Output of a DFT surrogate for known or invented materials (not first-principles results)

Q: What does ML-r²SCAN give for Rh5Ga2Hf [I4/mmm, tetragonal]?
A: The intensity reflection coefficient at 633 nm is 58 %.

Q: What does ML-r²SCAN give for ThCaO3 [Pnma, orthorhombic]?
A: The total infrared intensity is 4379 km/mol.

Q: What does ML-HSE06 give for Sc2Ir2O7 [Cmme]?
A: The spontaneous magnetization is 0.04 T.

Q: What does ML-r2SCAN with HSE06's shift give for glassy Ga2O3-SnO2-Sc2O3 (molar ratio 30:57.1:12.9) (remark: a learned potential made the glass; this method failed a lab check)?
A: The refractive index (633 nm) is 2.00.

Q: What does ML-r2SCAN+rVV10 give for hexagonal YGa2(10-11)/tetragonal HfO2(001)?
A: The shortest nearest-neighbor distance across the interface is 2.0 Å.

Task: estimate the ML-r²SCAN result for PtIrCoTi [Pmmm, orthorhombic].
Answer: N(E_F) 0.40 per eV per atom

Task: estimate the ML-r²SCAN result for ScIrPd2 [I-4m2].
Answer: imaginary part of the interband dielectric function at 3 eV 19

Task: estimate the ML-r²SCAN result for AgCd3AlS5 [P1].
Answer: maximum longitudinal piezoelectric coefficient e_33* 0.4 C/m²